Formula & Space group & Functional & Result \\
\hline
La$_{4}$Y$_{2}$Sc$_{2}$Pd$_{3}$Ru$_{3}$(10-1) surface & P1, #1 & ML-r²SCAN & electron work function 2.71 eV \\
Cs2KF3 & Immm & ML-r²SCAN & electron effective mass 0.47 m₀ \\